Compound  Space group  Case  Method  Remark  Transition level above valence band (0/-1) [eV]
Sr2BaO3  P-3m1, #164  Fe atom occupying a Sr lattice site  ML-r2SCAN with HSE06 band edges  further charges may be stable  3.88
BaKF3  Pnma, #62  F self-interstitial  ML-HSE  further charges may be stable  1.79